A fitted model's guesses for real and hypothetical materials (not first-principles results).

| Compound | Symmetry | System | Method | Result |
|---|---|---|---|---|
| CuMgSnTe4 | Imma | - | ML-DFT (r2SCAN) | B/G 2.89 |
| ordered Mg4I1.5Br4.5O | P3m1 | for T = 300 K | ML-r²SCAN+rVV10 | frequency at which the normalised accumulated lattice thermal conductivity reaches 50% 45.1 cm-1 |
| LaPt6Sb | P4/mmm | - | ML-DFT (r2SCAN) | elastic stiffness constant C66 55.1 GPa |
| Ni3In2Te2 | R-3m | - | ML-DFT (r2SCAN) | ferromagnetic stabilization energy relative to the lowest competing magnetic order 1 meV per magnetic atom |
| CsCo2O8 | R-3m | - | ML-DFT (r2SCAN) | Js 0.035 T |
| Sr3TiSb3 | C2/m | - | ML-DFT (r2SCAN) | E_coh 3.58 eV per atom |
| CuCePtO5 | P2_12_12_1 | - | ML-r²SCAN and HSE06 | maximum TSM electromechanical coupling k² 0.4 % |
| Y4P3S | Cmmm | - | ML-r²SCAN+rVV10 | interband ε2 at 0.75 eV 0.61 |
| NaCaIrH6 | F-43m | - | ML-DFT (r2SCAN) | m*_DOS (electrons) 1.08 m_0 |
| HfMg3Ge10O25 | Pmma | - | ML-r²SCAN shifted to the HSE06 gap | refractive index for 589 nm light polarised parallel to the c-axis 1.91 |
| MoSi2P4 | R3m | - | ML-DFT (r2SCAN) | m*_DOS (electrons) 2.06 m_0 |
| Sr2YWO6 | Cm | - | ML-r²SCAN+U and HSE06 | infrared intensity sum 10745 km/mol |
| Mg2RhAs | P63/mmc | - | ML-DFT (r2SCAN) | elastic stiffness constant C33 125 GPa |
| Si4H10AlClN2O | P-1 | - | ML-r²SCAN + spin-orbit coupling | spin-orbit-induced spin splitting in the conduction band 0.0 meV |
| AgGa2AsS2 | I-4m2 | - | ML-DFT (r2SCAN) | minimum lattice thermal conductivity 0.656 W/m-K |
| manganese(IV) oxide (MnO2) | C2/m | - | ML-r²SCAN+U+rVV10 and HSE06 | RI 2.72 |